a-Hf0.61La0.26Mg0.13O1.74 by ML-r²SCAN+rVV10 (remark: a learned potential made the glass) -> Young's modulus 121 GPa
a-Zr0.5Si0.47Ti0.03O2 by ML-r²SCAN+rVV10 (remark: a learned potential made the glass) -> Young's modulus 92 GPa